# Output of a DFT surrogate (not simulated directly)

When trigonal SrLaNi2As2 (strontium lanthanum nickel arsenide) (space group P-3m1) is calculated with ML-r2SCAN, the estimated band-gap energy is 0.00 eV.

When Sc4TeSeS4 (space group P21/m) is calculated with ML-r2SCAN+D4, the estimated band-gap energy is 0.53 eV.

We ran ML-r2SCAN on Li9Mg4Co3Mo2N12 (space group Cc) and found that its estimated band-gap energy is 0.49 eV.

When Si$_2$Ni$_3$Te$_{15}$Ir$_4$Rh$_6$ (space group P-6) is calculated with ML-r2SCAN, the estimated band-gap energy is 0.00 eV.

We ran ML-r2SCAN on TiBaTeO$_6$ (space group P-31c) and found that its estimated band-gap energy is 3.03 eV.

When Au$_3$Al$_2$MnCaSr (space group R-3m) is calculated with ML-r2SCAN, the estimated band-gap energy is 0.00 eV.

When the silver calcium iodide Ag$_2$CaI$_4$ (space group I-42m) is calculated with ML-r2SCAN+rVV10, the estimated band-gap energy is 3.00 eV.

We ran ML-r2SCAN on the actinium manganese nitride AcMnN$_3$ (space group C2/m) and found that its estimated band-gap energy is 0.67 eV.

We ran ML-r2SCAN+rVV10 on Ag2AsPO4 (space group P1) and found that its estimated band-gap energy is 2.00 eV.

We ran ML-r2SCAN+U+rVV10 on Mn2PtO6 (space group P-31m) and found that its estimated band-gap energy is 1.44 eV.

We ran ML-r2SCAN on the niobium nickel selenide NbNi$_2$Se$_3$ (space group P2$_1$/m) and found that its estimated band-gap energy is 0.00 eV.

When Ga$_4$SbP$_3$ (space group P6$_3$mc) is calculated with ML-r2SCAN, the estimated band-gap energy is 0.85 eV.